Learned estimates of DFT results for known or invented materials (not first-principles results).

When 58MgO–38SiO2–4TiO2 glass (mol%) is calculated with ML-DFT (r2SCAN) (remark: a learned potential made the glass), the estimated electronic band gap taking tail states into account is 3.64 eV.
When TiMo6S14Br12 (space group Pbcm) is calculated with ML-PBEsol+U (remark: without LO-TO splitting), the highest optical phonon frequency at Γ is 538 1/cm.
We ran ML-DFT (r2SCAN) on amorphous SiO2/HfO2 with an oxide layer of 75% Zr and 25% Rb (remark: a learned potential made the glass; this method failed a lab check; the HfO2 is largely crystalline) and found that its threshold voltage shift ΔV_th is -0.674 V.
We ran ML-r2SCAN+rVV10 on Cs2Rb11Na5P50 (space group #47) and found that its shear modulus G is 8.0 GPa.